Task: estimate the ML-r2SCAN+rVV10 result for Ge16H8F4Br2N2O2 (space group #2).
Answer: energy of the next conduction band above the lowest one 0.2 eV

Task: estimate the ML-DFT (r2SCAN) result for KTl(SeH)2 (space group I4/m).
Answer: energy of the next conduction band above the lowest one 1.1 eV

Task: estimate the ML-DFT (r2SCAN) result for Ir2V2GeSi (space group #6).
Answer: energy of the next conduction band above the lowest one 0.1 eV

Task: estimate the ML-r2SCAN+rVV10 result for MoAgCsSe4 (space group #6).
Answer: energy of the next conduction band above the lowest one 0.1 eV

Q: What does ML-r2SCAN+rVV10 give for Ba3Sr2CaS6 (space group C2/m)?
A: The energy of the next conduction band above the lowest one is 0.6 eV.

Task: estimate the ML-DFT (r2SCAN) result for FeBiY2O6 (space group #14).
Answer: energy of the next conduction band above the lowest one 0.0 eV

Task: estimate the ML-DFT (r2SCAN) result for RaCaGeTe9Pb3 (space group #143).
Answer: energy of the next conduction band above the lowest one 0.2 eV

Q: What does ML-r2SCAN+rVV10 give for Cs14Te8P2O13F30 (space group #1)?
A: The energy of the next conduction band above the lowest one is 0.2 eV.